# Predictions of a model fitted to DFT for possibly hypothetical materials (not simulated directly)

Calculations on AgFe(SO4)2 (space group C2/m, monoclinic) with ML-PBEsol+U yield a highest polar longitudinal frequency of 1265 cm-1.

Calculations on Mg2Ge2As3P (space group C2, monoclinic) with ML-r²SCAN and r²SCAN+rVV10 yield a highest polar longitudinal frequency of 379 cm-1.

Calculations on CSeS (space group C2) with ML-r²SCAN and r²SCAN+rVV10 yield a highest polar longitudinal frequency of 1371 cm-1.

With ML-r²SCAN+rVV10 and r²SCAN, we obtain for Li2HgSiTeS3 (space group Cm, monoclinic) a highest polar longitudinal frequency of 555 cm-1.

With ML-r²SCAN+U and HSE06, we obtain for SnMoCl6 (space group C2/m) a highest polar longitudinal frequency of 349 cm-1.

Calculations on YRhO3 (yttrium rhodium oxide) (space group C2, monoclinic) with ML-r2SCAN yield a highest polar longitudinal frequency of 666 cm-1.

With ML-r²SCAN and r²SCAN+rVV10, we obtain for ordered SnTe0.25Se0.75 (space group Pm, monoclinic) a highest polar longitudinal frequency of 190 cm-1.

With ML-r²SCAN+rVV10 and r²SCAN, we obtain for TlTbTe2 (thallium terbium telluride) (space group R-3m, rhombohedral) a highest polar longitudinal frequency of 158 cm-1.